Compound & Symmetry & Theory & Predicted VBM–CBM gap [eV] \\
\hline
Cs₃LaCuGeBiTe₇ & P3m1, No. 156 & ML-HSE06 hybrid DFT & 0.8 \\
K₂NaAlP₂ & P31c, No. 159 & ML-DD-r²SCANH & 2.4 \\